amorphous Dy0.9Al0.1O1.09N0.27 on SiGe3 by ML-r²SCAN with hybrid band edges (remark: a learned potential made the glass; this method failed a lab check; 4f levels left out) -> CBO (barrier for electrons) 1.84 eV
4H-SiC–a-Zr0.8Ta0.2O2.1 interface by ML-r²SCAN with hybrid band edges (remark: a learned potential made the glass; this method failed a lab check) -> CBO (barrier for electrons) 0.30 eV
silicon–a-B0.6Ta0.4O1.9 interface by ML-r²SCAN with hybrid band edges (remark: a learned potential made the glass; this method failed a lab check) -> CBO (barrier for electrons) 1.06 eV
amorphous Al0.9Zn0.1O1.45 on Si by ML-r²SCAN with hybrid band edges (remark: a learned potential made the glass; this method failed a lab check) -> CBO (barrier for electrons) 1.27 eV
amorphous Ta0.6Sc0.4O2.1 on monolayer WS2 by ML-r²SCAN with hybrid band edges (remark: a learned potential made the glass; this method failed a lab check) -> CBO (barrier for electrons) 1.19 eV
gallium nitride–a-P0.8Si0.2O2.4 interface by ML-r²SCAN with hybrid band edges (remark: a learned potential made the glass; this method failed a lab check) -> CBO (barrier for electrons) 4.78 eV
gallium arsenide–a-Al0.6Lu0.4O1.29N0.14 interface by ML-r²SCAN with hybrid band edges (remark: a learned potential made the glass; this method failed a lab check) -> CBO (barrier for electrons) 2.02 eV
4H-SiC–a-Lu0.9Ga0.1O1.5 interface by ML-r²SCAN with hybrid band edges (remark: a learned potential made the glass; this method failed a lab check) -> CBO (barrier for electrons) -0.07 eV
gallium nitride–a-Y0.6Ge0.4O1.7 interface by ML-r²SCAN with hybrid band edges (remark: a learned potential made the glass; this method failed a lab check) -> CBO (barrier for electrons) 1.40 eV
1L-WSe2–a-Al0.7Y0.3O0.91N0.39 interface by ML-r²SCAN with hybrid band edges (remark: a learned potential made the glass; this method failed a lab check) -> CBO (barrier for electrons) 1.83 eV
amorphous Nb1O1.52N0.65 on GaN by ML-r²SCAN with hybrid band edges (remark: a learned potential made the glass; this method failed a lab check) -> CBO (barrier for electrons) 0.18 eV
gallium nitride–a-Pr0.9Mg0.1O1.45 interface by ML-r²SCAN with hybrid band edges (remark: a learned potential made the glass; this method failed a lab check; 4f levels left out) -> CBO (barrier for electrons) 1.43 eV